Please note that all values here are machine-learned estimates of the indicated method's results, not actual calculations or measurements. Some random noise has been added.

For the Ru(0001)/baddeleyite-type HfO2(001) boundary decorated with B at 0.38 monolayer coverage (remark: this method failed a lab check: a work of adhesion's change between two substrates), the ML-predicted r2SCAN+rVV10 relaxed interfacial work of separation is 2.2 J/m2.
The table lists the ML-predicted r2SCAN relaxed work of separation (impurity left on the energetically preferred surface) for In2O3(110) (bixbyite structure) covered first with O at a coverage of 0.42 ML and then with Rh(001) (remark: not checked against measurements) as about 0.94 J/m2.
We consider the In(101)/sinoite-type Si2N2O(010) boundary decorated with Mg at 12.8 atoms per nm² (remark: this method failed its lab check), for which the ML-predicted r2SCAN+rVV10 relaxed adhesion energy (work per area to split the interface, minimized over which surface keeps the impurity) is 1.74 J/m².
At the ML-predicted r2SCAN level, the work of separation after relaxation for the Ir(111)/rock salt-type SrO(110) interface with 1/3 ML of B (remark: not checked against measurements) is 2.7 J/m².
The table lists the ML-predicted r2SCAN impurity-modified work of separation for In(101) in contact with baddeleyite-type HfO2(-111) across an interface containing Cl at a dose of 6.9e14 cm^-2 (remark: not checked against measurements) as about 0.45 J/m².
For a system consisting of a film of Cr(110) on N-ended TaN(11-21) (ε-TaN structure) with a sheet density of 5.7e14 Si atoms per cm² at the interface (remark: this method has passed no lab check, and failed one on pairs that react), the ML-predicted r2SCAN+rVV10 work of separation (relaxed, with the impurity staying on whichever surface gives the lower energy) is 2.5 J/m².
For an overlayer of Ru(0001) on fluorite-type SrF2(110) with 3.2e14 Mg atoms per square centimetre at the buried interface (remark: this method failed a lab check: a work of adhesion's change between two substrates), ML-predicted r2SCAN+rVV10 gives the impurity-modified work of separation as about 1.7 J/m².
With the ML-predicted r2SCAN+rVV10 functional, the relaxed work of separation (impurity left on the energetically preferred surface) for TiN(001) on rock salt-type MgO(110) with 6.7e14 Si atoms per square centimetre between them (remark: this method failed a lab check: a work of adhesion's change between two substrates) works out to 1.4 J/m².
Turning to a layer of Ag(111) on a substrate of Ta3N5(011) (pseudobrookite structure) with H at a coverage of 0.93 ML sandwiched between them (remark: this method failed its lab check), the ML-predicted r2SCAN+rVV10 relaxed separation work amounts to about 0.4 J/m².
The interfacial work of separation that ML-predicted r2SCAN+rVV10 assigns to an interface holding a sheet density of 1.3e15 P atoms per cm² between Pb(001) and WSi2(110) (molybdenum disilicide structure) (remark: this method has passed no lab check, and failed one on pairs that react) is about 0.7 J/m².
